Estimates from a network trained on simulations for real and hypothetical materials

| compound | symmetry | case | functional | remark | result |
|---|---|---|---|---|---|
| monoclinic LiSi₂Au₂O₆F₅ | P2, No. 3 | - | ML-r2SCAN meta-GGA | - | high-frequency dielectric constant ε∞ (r2SCAN) 3.89 |
| cubic ordered ZnTe₀.₂₅Se₀.₇₅ | P-43m, No. 215 | - | ML-G₀W₀@HSE06 with spin-orbit coupling | - | estimated E_gap 2.44 eV |
| interface of In₀.₁₂₅Ga₀.₈₇₅As₀.₃₇₅Sb₀.₆₂₅ with Al₀.₅Ga₀.₅As₀.₉₃₇₅Sb₀.₀₆₂₅, coherently strained to (001)-oriented InP | - | - | ML-HSE06+SOC | this method failed a lab check | conduction band offset Ec(Al₀.₅Ga₀.₅As₀.₉₃₇₅Sb₀.₀₆₂₅) − Ec(In₀.₁₂₅Ga₀.₈₇₅As₀.₃₇₅Sb₀.₆₂₅) 0.21 eV |
| tetragonal Sr₄As₂Se | I4/mmm, No. 139 | - | ML-HSE06 hybrid DFT | - | optical permittivity ε_opt 6.68 |
| monoclinic yttrium bismuth cobalt selenide (YBiCo₂Se₅) | P2₁/m, No. 11 | (011) surface plane, from the bulk band edges | ML-HSE06 hybrid DFT | - | ionisation energy 5.71 eV |
| Zr4Co2In3Ga2 | P2/m | - | ML-r2SCAN meta-GGA | - | formation energy from the elements -0.44 eV per atom |
| monoclinic BaAlBO₄ | P2₁/c, No. 14 | - | ML-r2SCAN meta-GGA | - | formation energy from the elements -3.13 eV per atom |
| monoclinic vanadium cobalt germanide (V₆Co₇Ge₁₁) | Pc, No. 7 | (010) surface plane | ML-r2SCAN meta-GGA | - | electron work function 4.58 eV |
| tetragonal ordered Ti₂Ga₀.₅Al₂.₅ | P4/m, No. 83 | - | ML-r2SCAN meta-GGA | - | plasma energy ħω_p 3.49 eV |
| B1 KI(100)/tetragonal CaO₂(001) | - | - | ML-r2SCAN+rVV10 | this method failed a lab check | work of separation (WoS) 0.28 J m-2 |
| amorphous silicon boron titanium zirconium oxide (Si₀.₅B₀.₂Ti₀.₁₇Zr₀.₁₃O₁.₉) | - | - | ML-r2SCAN meta-GGA | a learned potential made the glass | static relative permittivity εr 6.54 |
| orthorhombic Hf₇Mn₇Si₇Ag₅B₃ | Pmm2, No. 25 | - | ML-DFT (PBEsol) | - | intrinsic resistivity at 300 K 106 μΩ cm |